crystal; symmetry; case; functional; remark; result
CeVO3; P-1; -; ML-r²SCAN+U+rVV10; -; energy separation to the next conduction band of the same spin 0.03 eV
C18H12N2O4Zn; P-1; -; ML-r²SCAN with spin–orbit coupling; -; spin-splitting coefficient αVB 0.0000 eV Å
AlScSr2S5; Cmc21; -; ML-r²SCAN with spin–orbit coupling; -; electronic band gap at the r2SCAN+SOC level 2.39 eV
Al3Zn6Gd2; P-6m2; -; ML-r2SCAN meta-GGA; -; ρ·λ 21.9 ×10⁻¹⁶ Ω m²
Nd2BaTe4; Pnma; -; ML-r2SCAN meta-GGA; 4f levels left out; predicted lowest direct bandgap 1.03 eV
SnNaP; P3m1; Pt at the P position (Pt_P), Δμ at the growth limit of lowest defect ΔHf; ML-r²SCAN+rVV10 with HSE06 band edges; further charges may be stable; E_form at the VBM (q = +2) 1.63 eV
NaAc3Be3Ca3O9F4; R3m; -; ML-r2SCAN meta-GGA; -; largest squared thickness coupling factor 1.51 %
CaSn5; Cmmm; -; ML-r2SCAN meta-GGA; -; interband imaginary permittivity ε″ at 0.75 eV 113